Surrogate-model predictions

[ML-estimated r²SCAN+rVV10] cubic ScSb(100) with a cubic LaTe(100) overlayer: work of separation = 0.9 J/m²
[ML-estimated r²SCAN+rVV10] Fm-3m Pt(111) on Pm-3m RuAl(110): work of separation = 4.88 J/m²
[ML-estimated r²SCAN+rVV10] tetragonal Ba2TiSi2O8(100) with a tetragonal TiAl(101) overlayer (remark: this method failed a lab check: work of separation): work of separation = 1.26 J/m²
[ML-estimated r²SCAN+rVV10] I4/mcm Zr2Si(101) on Fm-3m TiC(100): work of separation = 2.49 J/m²
[ML-estimated r²SCAN+rVV10] hexagonal Re(0001) with a cubic Ir(110) overlayer: work of separation = 5.56 J/m²
[ML-estimated r²SCAN+rVV10] Fm-3m Tl2PtCl6(100) on Ibam Ba2ZnAs2(010): work of separation = 0.57 J/m²
[ML-estimated r²SCAN+rVV10] cubic LaRh2(111) with a cubic Laves phase PrPt2(111) overlayer: work of separation = 3.73 J/m²
[ML-estimated r²SCAN+rVV10] cubic AlP(110) with a rhombohedral RbLaSe2(10-14) overlayer: work of separation = 0.46 J/m²
[ML-estimated r²SCAN+rVV10] TiSi2(001) (C49 type) covered by Ca(001) (remark: this method has passed no lab check, and failed one on pairs that react): work of separation = 1.71 J/m²
[ML-estimated r²SCAN+rVV10] cubic Mg2Ge(110) with a tetragonal TiGa3(001) overlayer (remark: this method failed a lab check: work of separation): work of separation = 1.71 J/m²
[ML-estimated r²SCAN+rVV10] hexagonal TaSi2(10-11) with a β′-NbRu(101) overlayer: work of separation = 4.3 J/m²
[ML-estimated r²SCAN+rVV10] orthorhombic YGe(001) with a bcc Li(110) overlayer: work of separation = 1.44 J/m²
[ML-estimated r²SCAN+rVV10] olivine-structured BeAl2O4(100) covered by Ti(0001) (remark: this method failed a lab check: a work of adhesion's change between two substrates): work of separation = 2.39 J/m²
[ML-estimated r²SCAN+rVV10] tetragonal ZrAl3(101) with a cubic ZrRu(100) overlayer: work of separation = 4.93 J/m²
[ML-estimated r²SCAN+rVV10] rhombohedral Ga3PO7(11-20) with a trigonal TiTe2(0001) overlayer (remark: this method failed a lab check: work of separation): work of separation = 0.26 J/m²
[ML-estimated r²SCAN+rVV10] cubic Xe(111) with a hexagonal BaAg5(11-21) overlayer (remark: this method failed a lab check: work of separation): work of separation = 0.21 J/m²
[ML-estimated r²SCAN+rVV10] orthorhombic SiS2(110) with a cubic BaTe(100) overlayer: work of separation = 0.22 J/m²
[ML-estimated r²SCAN+rVV10] cubic PbTe(100) with an orthorhombic IrSi(101) overlayer (remark: this method failed a lab check: work of separation): work of separation = 1.12 J/m²
[ML-estimated r²SCAN+rVV10] P63/mmc Ru(10-10) on P4/mmm K2PdCl4(201) (remark: this method failed a lab check: work of separation): work of separation = 0.78 J/m²
[ML-estimated r²SCAN+rVV10] cubic Na2S(111) with a tetragonal LaOF(101) overlayer: work of separation = 0.41 J/m²
[ML-estimated r²SCAN+rVV10] cubic TaIr3(111) with a cubic Laves phase YPt2(111) overlayer: work of separation = 4.29 J/m²
[ML-estimated r²SCAN+rVV10] P63/mmc Mg(0001) on Fm-3m PtSn2(111): work of separation = 1.26 J/m²
[ML-estimated r²SCAN+rVV10] α2-Ti3Al(10-10) with a rhombohedral Y2C(0001) overlayer: work of separation = 2.59 J/m²
[ML-estimated r²SCAN+rVV10] half-Heusler HoNiSb(110) with a hexagonal BN(0001) overlayer: work of separation = 0.38 J/m²